Compound; Symmetry; Case; Functional; Result
Cu3ZrGa2; No. 15; -; ML-DFT (r2SCAN); estimated band gap with spin-orbit coupling 0.00 eV
La2ZnGe; No. 38; -; ML-DFT (r2SCAN); lowest plasma frequency 1.65 eV
Cd4CoNbS8; Cmmm; at 300 K; ML-r²SCAN+U; isochoric heat capacity 1.83 MJ/(m³ K)
BaZn2Ge2; No. 129; -; ML-DFT (r2SCAN); formation energy with spin-orbit coupling -0.45 eV/atom